Machine-learning estimates, not calculations

diamond cubic Si [No. 227], silicon–platinum complex (Si_i–Pt_Si); ML-estimated DFT-HSE06; E_b (energy released on pairing) for neutral pair from neutral constituents 2.51 eV
InGaZnO4 [No. 10], beryllium–selenium complex (Be_i–Se_O), ordered alloy structure; ML-DFT-HSE06; E_b (energy released on pairing) for Fermi energy at the conduction band edge 0.13 eV
zinc-blende AlAs [F-43m], C on Al's site next to Si on As's site; ML-predicted DFT-HSE06; E_b (energy released on pairing) for C_Al^{+} + Si_As^{-} -> (C_Al-Si_As)^{0} 1.04 eV
monoclinic ZrO2, tungsten–germanium complex (W_Zr–Ge_Zr); ML-DFT-HSE06; E_b (energy released on pairing) for Fermi level at the host's own trapped hole's level 0.06 eV
B4 ZnO, manganese–vacancy complex (Mn_i–Va_O); ML-predicted DFT-HSE06; E_b (energy released on pairing) for Va_O^{2+} + Mn_i^{+} -> (Va_O-Mn_i)^{3+} -0.07 eV
α-quartz SiO2 [P3221], Na on Si's site next to interstitial F; ML-DFT-HSE06; E_b (energy released on pairing) for Fermi energy at the valence band edge 1.48 eV
wurtzite GaN [No. 186], complex of vanadium at an interstitial site and lithium at an interstitial site; estimated DFT-HSE06; E_b (energy released on pairing) for neutral pair from neutral constituents 0.51 eV
4H-SiC, ruthenium–nitrogen complex (Ru_C–N_C); ML-DFT-HSE06; E_b (energy released on pairing) for neutral pair from neutral constituents 1.26 eV
C [Fd-3m], Si on C's site next to interstitial C; ML-predicted DFT-HSE06; E_b (energy released on pairing) for Si_C^{0} + C_i^{+} -> (Si_C-C_i)^{+} 1.29 eV
HfZrO4 [No. 7], magnesium–fluorine complex (Mg_Zr–F_O), ordered alloy structure; estimated DFT-HSE06; E_b (energy released on pairing) for neutral pair from neutral constituents 4.75 eV
HfSiO4 [No. 141], nitrogen–fluorine complex (N_i–F_O); ML-estimated DFT-HSE06; E_b (energy released on pairing) for F_O^{+} + N_i^{2-} -> (F_O-N_i)^{-} 2.31 eV
cubic GaAs, fluorine–titanium complex (F_i–Ti_Ga); surrogate DFT-HSE06; E_b (energy released on pairing) for Fermi energy at the conduction band edge 0.29 eV
monoclinic HfO2 [No. 14], cobalt–lutetium complex (Co_i–Lu_Hf); estimated DFT-HSE06; E_b (energy released on pairing) for Lu_Hf^{-} + Co_i^{3+} -> (Lu_Hf-Co_i)^{2+} 0.94 eV
rhombohedral LaAlO3 [No. 167], tin–niobium complex (Sn_La–Nb_La); surrogate DFT-HSE06; E_b (energy released on pairing) for Fermi energy at the conduction band edge 0.2 eV
bromellite (BeO), vacancy–rhenium complex (Va_Be–Re_Be); estimated DFT-HSE06; E_b (energy released on pairing) for neutral pair from neutral constituents 8.85 eV
monoclinic Ga2O3, beryllium–germanium complex (Be_i–Ge_Ga); ML-DFT-HSE06; E_b (energy released on pairing) for Ge_Ga^{+} + Be_i^{0} -> (Ge_Ga-Be_i)^{+} 0.24 eV
tungstenite (WS2) [No. 194], vacancy–chlorine complex (Va_S–Cl_S); estimated DFT-HSE06; E_b (energy released on pairing) for Cl_S^{+} + Va_S^{-} -> (Cl_S-Va_S)^{0} 0.66 eV
wurtzite AlN [P63mc], Ba on Al's site next to C on N's site; estimated DFT-HSE06; E_b (energy released on pairing) for Ba_Al^{+} + C_N^{3+} -> (Ba_Al-C_N)^{4+} 3.9 eV
rock-salt MgO, carbon–zirconium complex (C_i–Zr_Mg); ML-predicted DFT-HSE06; E_b (energy released on pairing) for Zr_Mg^{+} + C_i^{2-} -> (Zr_Mg-C_i)^{-} 2.4 eV
bixbyite Y2O3, chlorine–aluminum complex (Cl_i–Al_Y); ML-predicted DFT-HSE06; E_b (energy released on pairing) for Fermi energy at the conduction band edge 0.35 eV
theta-Al2O3 [C2/m], C on O's site next to a vacancy of O; ML-predicted DFT-HSE06; E_b (energy released on pairing) for neutral pair from neutral constituents 1.32 eV
zinc-blende InP, copper–boron complex (Cu_i–B_In); ML-predicted DFT-HSE06; E_b (energy released on pairing) for Fermi energy at the valence band edge 0.19 eV
zinc-blende GaP [F-43m], F on P's site next to S on P's site; ML-DFT-HSE06; E_b (energy released on pairing) for neutral pair from neutral constituents 1.1 eV
tetragonal GeO2, tin–iron complex (Sn_Ge–Fe_Ge); surrogate DFT-HSE06; E_b (energy released on pairing) for Fermi energy at mid-gap 0 eV
anatase TiO2 [I41/amd], Cl on O's site next to Nb on Ti's site; estimated DFT-HSE06; E_b (energy released on pairing) for Cl_O^{3+} + Nb_Ti^{+} -> (Cl_O-Nb_Ti)^{4+} -0.41 eV
diamond-cubic Ge [No. 227], platinum–arsenic complex (Pt_Ge–As_Ge); ML-predicted DFT-HSE06; E_b (energy released on pairing) for As_Ge^{+} + Pt_Ge^{0} -> (As_Ge-Pt_Ge)^{+} 0.41 eV
hexagonal La2O3 [P-3m1], C on La's site next to Zn on La's site; ML-estimated DFT-HSE06; E_b (energy released on pairing) for C_La^{+} + Zn_La^{0} -> (C_La-Zn_La)^{+} 0.91 eV
zinc-blende BN, manganese–vacancy complex (Mn_i–Va_N); ML-estimated DFT-HSE06; E_b (energy released on pairing) for Va_N^{+} + Mn_i^{0} -> (Va_N-Mn_i)^{+} 3.66 eV
CaF2 [No. 225], lutetium–carbon complex (Lu_Ca–C_F); ML-predicted DFT-HSE06; E_b (energy released on pairing) for C_F^{2-} + Lu_Ca^{0} -> (C_F-Lu_Ca)^{2-} 1.4 eV
sinoite (Si2N2O), strontium–chlorine complex (Sr_Si–Cl_O); ML-predicted DFT-HSE06; E_b (energy released on pairing) for neutral pair from neutral constituents 5.37 eV
zinc-blende SiGe, copper–chromium complex (Cu_i–Cr_Ge), ordered alloy structure; surrogate DFT-HSE06; E_b (energy released on pairing) for neutral pair from neutral constituents 0.55 eV
cubic BAs [No. 216], nitrogen–beryllium complex (N_i–Be_B); ML-predicted DFT-HSE06; E_b (energy released on pairing) for neutral pair from neutral constituents 1.3 eV